monoclinic SrHo2Te4 (No. 3) by ML-r2SCAN+rVV10 -> E_coh per atom 4.74 eV/atom
Pa(SeO4)2F (R-3c) by ML-r2SCAN -> effective mass of conduction electrons within the a–b plane 19.0 m₀